Within ML-r²SCAN+rVV10, Mo2Zn2P3N9(114) surface [P-4m2] is found to have an E_vac − E_VBM of 4.74 eV.
Na2Si2O5(110) surface [Pbam] was studied in ML-r²SCAN, where its E_vac − E_VBM equals 5.37 eV.
Within ML-r²SCAN+rVV10, Ca3GeSe2S2(010) surface [Cc] is found to have an E_vac − E_VBM of 4.48 eV.
AlAsSe4(11-1) surface [C2/c] was studied in ML-r²SCAN, where its E_vac − E_VBM equals 5.96 eV.
Within ML-r²SCAN, ThGaSe2(11-1) surface [P2_1/c] is found to have an E_vac − E_VBM of 4.41 eV.
MgSe2O6F2(0001) surface [P-3] was studied in ML-r²SCAN+rVV10, where its E_vac − E_VBM equals 9.21 eV.
Al2MgSb4I8(0001) surface [P-3m1] was studied in ML-r²SCAN+rVV10, where its E_vac − E_VBM equals 4.91 eV.
Within ML-r²SCAN, the (110) surface of Ba2BiTaO6 [Fm-3m] is found to have an E_vac − E_VBM of 5.45 eV.
Sn2CdBeAs4(312) surface [I-4] was studied in ML-r²SCAN, where its E_vac − E_VBM equals 5.10 eV.
Within ML-r²SCAN, InAsO3(010) surface [P2_1/c] is found to have an E_vac − E_VBM of 6.40 eV.
Rb6OBr4(01-18) surface [R-3c] was studied in ML-r²SCAN+rVV10, where its E_vac − E_VBM equals 3.06 eV.
Within ML-r²SCAN, TiPtO4(010) surface [Pmn2_1] is found to have an E_vac − E_VBM of 7.14 eV.